ML-DFT (r2SCAN) gives amorphous Si–Zr–La–O–N (19.6 at.% Si, 9.1 at.% Zr, 6.3 at.% La, 61.1 at.% O and 3.9 at.% N) (remark: a learned potential made the glass) a dielectric constant κ (static) of 11.5.
ML-DFT (r2SCAN) predicts that amorphous HfNH (atomic ratio Hf:N:H = 67:21:12, 2.346 g/cm3) (remark: a learned potential made the glass) has a dielectric constant κ (static) of 16.8.
ML-DFT (r2SCAN) gives amorphous Sr63Ta37 oxide (remark: a learned potential made the glass) a dielectric constant κ (static) of 13.7.
ML-DFT (r2SCAN) predicts that amorphous Hf–Bi–Zr–O–N (28.8 at.% Hf, 5.5 at.% Bi, 2.6 at.% Zr, 47.3 at.% O and 15.8 at.% N) (remark: a learned potential made the glass) has a dielectric constant κ (static) of 24.1.
ML-DFT (r2SCAN) predicts that amorphous Nb–Ba–La–O (19.6 at.% Nb, 10.6 at.% Ba, 4.1 at.% La and 65.7 at.% O) (remark: a learned potential made the glass) has a dielectric constant κ (static) of 17.2.
ML-DFT (r2SCAN) predicts that amorphous NbSeS (atomic ratio Nb:Se:S = 23:60:17) (remark: a learned potential made the glass) has a dielectric constant κ (static) of 13.3.
ML-DFT (r2SCAN) gives amorphous In–Sn–Zn–Ga–O (26 at.% In, 8.5 at.% Sn, 2.7 at.% Zn, 1.6 at.% Ga and 61.2 at.% O) (remark: a learned potential made the glass) a dielectric constant κ (static) of 15.7.
ML-DFT (r2SCAN) gives amorphous Si–Al–Sr–O–N (16.6 at.% Si, 15.8 at.% Al, 7.1 at.% Sr, 53.2 at.% O and 7.3 at.% N) (remark: a learned potential made the glass) a dielectric constant κ (static) of 7.7.
ML-DFT (r2SCAN) predicts that amorphous P–Sn–W–In–O (13.9 at.% P, 8.8 at.% Sn, 3.9 at.% W, 3.6 at.% In and 69.7 at.% O) (remark: a learned potential made the glass) has a dielectric constant κ (static) of 8.7.
ML-DFT (r2SCAN) gives amorphous Al71Ca14B15 oxide (remark: a learned potential made the glass) a dielectric constant κ (static) of 8.2.
ML-DFT (r2SCAN) predicts that amorphous Y–Ca–O–N (40.7 at.% Y, 5 at.% Ca, 30.4 at.% O and 23.9 at.% N) (remark: a learned potential made the glass) has a dielectric constant κ (static) of 20.2.
ML-DFT (r2SCAN) gives amorphous InSbSe (atomic ratio In:Sb:Se = 17:20:63) (remark: a learned potential made the glass) a dielectric constant κ (static) of 25.1.
ML-DFT (r2SCAN) predicts that amorphous GeSiS (atomic ratio Ge:Si:S = 22:31:47) (remark: a learned potential made the glass) has a dielectric constant κ (static) of 8.7.
ML-DFT (r2SCAN) predicts that amorphous InSiSbSe (atomic ratio In:Si:Sb:Se = 18:21:26:35) (remark: a learned potential made the glass) has a dielectric constant κ (static) of 23.3.
ML-DFT (r2SCAN) gives amorphous Si45B24Mo23P8 oxide (remark: a learned potential made the glass) a dielectric constant κ (static) of 5.19.
ML-DFT (r2SCAN) predicts that amorphous FeNH (atomic ratio Fe:N:H = 44:25:31, 2.112 g/cm3) (remark: a learned potential made the glass) has a dielectric constant κ (static) of 12.2.